compound, symmetry, functional, mh* [mₑ]
CuMo2PdO8, Imm2, ML-r2SCAN meta-GGA, 4